Within ML-r²SCAN+rVV10, a TiN(100) contact to PtSe₂ monolayer is found to have a unrelaxed work of separation of 1.02 J/m².
Within ML-r²SCAN+rVV10, a Ti₂CCl₂ contact to MoTe₂ monolayer is found to have a unrelaxed work of separation of 0.27 J/m².
Within ML-r²SCAN+rVV10, monolayer α-In2Se3 (tetrahedral In down) on Mg(10-10) is found to have a unrelaxed work of separation of 1.10 J/m².
Within ML-r²SCAN+rVV10, an Au(110) contact to GeSe monolayer is found to have a unrelaxed work of separation of 1.11 J/m².
a Tl(0001) contact to ZrSe₃ monolayer was studied in ML-r²SCAN+rVV10, where its unrelaxed work of separation equals 0.90 J/m².
a Cu(100) contact to MoSi₂N₄ monolayer was studied in ML-r²SCAN+rVV10, where its unrelaxed work of separation equals 0.50 J/m².
Within ML-r²SCAN+rVV10, a VS₂ contact to GaSe monolayer is found to have a unrelaxed work of separation of 0.27 J/m².
monolayer ZrSe2 on TaN(110) was studied in ML-r²SCAN+rVV10, where its unrelaxed work of separation equals 1.82 J/m².